Surrogate-model predictions

Task: estimate the estimated r²SCAN+rVV10 result for the trigonal La2O3(01-11)/InSe(0001) [P6_3/mmc] interface.
Answer: work of separation 0.4 J m⁻²

Task: estimate the estimated r²SCAN+rVV10 result for the AgBr(100)/CuAlTe2(001) interface.
Answer: work of separation 0.4 J m⁻²

Q: What does estimated r²SCAN+rVV10 give for the ZrSe2(0001)/BaSi2O5(100) interface?
A: The work of separation is 0.2 J m⁻².

Q: What does estimated r²SCAN+rVV10 give for the TiSi2(021) [Cmcm]/Sr2NI(0001) interface (remark: this method failed a lab check: work of separation)?
A: The work of separation is 0.2 J m⁻².

Task: estimate the estimated r²SCAN+rVV10 result for the hexagonal NbN(10-11)/PbSe(111) interface (remark: this method failed a lab check: work of separation).
Answer: work of separation 2 J m⁻²

Q: What does estimated r²SCAN+rVV10 give for the Pt6Si5(001)/PrH2(111) interface?
A: The work of separation is 2.6 J m⁻².

Task: estimate the estimated r²SCAN+rVV10 result for the SrCaSn(100)/Sr2TiO4(001) interface.
Answer: work of separation 0.7 J m⁻²

Task: estimate the estimated r²SCAN+rVV10 result for P-62m Yb3Si5(10-11) on Fm-3m ErAs(100).
Answer: work of separation 1.2 J m⁻²

Task: estimate the estimated r²SCAN+rVV10 result for the Ru5Si3(110)/NaLuS2(10-14) interface (remark: this method failed a lab check: work of separation).
Answer: work of separation 1.8 J m⁻²

Q: What does estimated r²SCAN+rVV10 give for the SrO2(001)/BaNiF6(11-20) interface?
A: The work of separation is 0.7 J m⁻².

Q: What does estimated r²SCAN+rVV10 give for the FePt(101)/Hf3Si2(100) interface?
A: The work of separation is 3.7 J m⁻².

Q: What does estimated r²SCAN+rVV10 give for the Pt3Ge2(001)/AgCu2PS4(010) interface (remark: this method failed a lab check: work of separation)?
A: The work of separation is 0.6 J m⁻².